Cu3MgCr8Se16 [R3m] by ML-r2SCAN+rVV10 → G-modulus 26.4 GPa
Rb3GeF7 [#127] by ML-DFT (r2SCAN) → valence-band hole effective mass 4.2 m_0
GaSb/CdS0.375Se0.375Te0.25 heterojunction (substrate: ZnTe(001)) by ML-HSE06 + spin-orbit coupling (remark: this method failed a lab check) → conduction band offset E_c(CdS0.375Se0.375Te0.25) − E_c(GaSb) -0.58 eV
Ca5Ge2N6 [#15] by ML-DFT (r2SCAN) (remark: without LO-TO splitting) → highest Γ-point phonon frequency 754 1/cm
Pd3P on a Si(111) substrate by ML-r2SCAN with HSE06 band edges (remark: this method failed a lab check) → n-type Schottky barrier 0.59 eV
TiO2(101) (I4_1/amd)/Ge2Sb2Te5(0001) (P-3m1) interface by ML-r2SCAN+rVV10 with HSE06 band edges → valence band offset E_v(TiO2) − E_v(Ge2Sb2Te5) -3.42 eV
InVO4(001) (Cmcm)/TiO2(112) (I4_1/amd) interface by ML-r2SCAN+rVV10 with HSE06 band edges → valence band offset E_v(InVO4) − E_v(TiO2) -0.31 eV
Co on a diamond(100) substrate by ML-DFT (r2SCAN) → interfacial energy σ 4.39 J/m^2